Please note that all values here are machine-learned estimates of the indicated method's results, not actual calculations or measurements. Some random noise has been added.

Our surrogate HSE estimate of the binding energy of the complex for neutral defects (> 0 is attractive) for a niobium atom occupying a zinc lattice site neighboring manganese in an interstitial position in zinc selenide (ZnSe) is about 2.94 eV.
The entry for a Bi_Si-Br_Si pair in diamond cubic Si (Fd-3m) records the surrogate HSE E_b (neutral pair from neutral constituents, positive means attraction) as 1.49 eV.
For Nb on Ge's site next to interstitial Zr in diamond-cubic Ge (Fd-3m), surrogate HSE gives the binding energy (positive if they attract) (between neutral defects) as 1.9 eV.
What does surrogate r²SCAN give for the interfacial dopant segregation energy of Be on a host lattice site at the buried interface of a-Lu0.8Nb0.2O1.7-covered Ge(100) (remark: an idealized interface; a learned potential made the glass)? -2.2 eV.
For the interface segregation energy for a substitutional Bi atom at the Si(100) face beneath a layer of ScCu (relaxed from COD 1523972) (remark: an idealized interface), the surrogate r²SCAN value is -0.4 eV.
Our surrogate HSE estimate of the binding energy for neutral pair from neutral constituents (isolated defects minus complex) for Be on Ge's site next to interstitial Ta in diamond-cubic Ge (Fd-3m) is 1.77 eV.
The value we adopt for the surrogate r²SCAN work of adhesion (energy per area to part the interface into relaxed surfaces, leaving the impurity where the energy is lower) of an overlayer of Cu(001) on TaSi2(0001) with Cl at 0.60 monolayer coverage at the buried interface (remark: not checked against measurements) is about 0.8 J m⁻².
System: the La5Si3/Ge(111) heterointerface hosting the Au_i defect (remark: an idealized interface); functional: surrogate r²SCAN; best-site segregation energy: -3.11 eV.
The surrogate HSE prediction for the pair stabilization energy (energy saved by combining two neutral defects into a neutral complex) of MoSe2 monolayer containing a single Mn atom replacing Mo and an extra Cl atom on the monolayer as nearest neighbours is 1.16 eV.
Note that the surrogate HSE binding energy of the complex (positive = bound) for neutral defects for Se on O's site next to interstitial Nb in ceria (CeO2) (Fm-3m) is about -0.51 eV.
If you need the binding energy (positive if they attract) (between neutral defects) for Zr on Ga's site next to interstitial W in β-Ga2O3 (C2/m), surrogate HSE gives -0.47 eV.
Result for substitutional Zn on the Si site at the interface between Pb and Si(110) (remark: an idealized interface), surrogate r²SCAN level, interface segregation energy: -1.5 eV.
Surrogate HSE pairing energy for neutral pair from neutral constituents (positive = bound) for a La–Sc defect pair (La$_\text{Zr}$–Sc$_\text{i}$) in monoclinic ordered Hf$_{0.5}$Zr$_{0.5}$O$_2$ (Pc, an ordered alloy): 4.98 eV.
